A fitted model's guesses for real and hypothetical materials:

Formula & Theory & Remark & n-type barrier height [eV] \\
\hline
V2B3(010)/BeO(10-10) & ML-r²SCAN+rVV10 with HSE06 band edges & this method failed a lab check & 4.61 \\
Mg(10-11)/rhombohedral Ga2O3(0001) & ML-r²SCAN+rVV10 with HSE06 band edges & this method failed a lab check & 0.25 \\
I4/mmm Y2BiO2(103) on Fm-3m HoN(100) & ML-r²SCAN+rVV10 with HSE06 band edges & this method failed a lab check; 4f levels left out & -0.05 \\
ZrSiSe(001)/cubic CdS(111)A, lattice match 2 & ML-r²SCAN+rVV10 with HSE06 band edges & this method failed a lab check & 1.23 \\
LaBi(100)/Zn3Mo2O9(001) & ML-r²SCAN+rVV10 with HSE06 band edges & this method failed a lab check & 0.86 \\
SiTe2(0001)/Al4CO4(110) & ML-r²SCAN+rVV10 with HSE06 band edges & this method failed a lab check & 3.03 \\
Pt3Ge2(100)/SiO2(100) [P4_12_12], lattice match 4 & ML-r²SCAN+rVV10 with HSE06 band edges & this method failed a lab check & 4.06 \\
NiB(010)/cubic BN(100) & ML-r²SCAN+rVV10 with HSE06 band edges & this method failed a lab check & 3.92 \\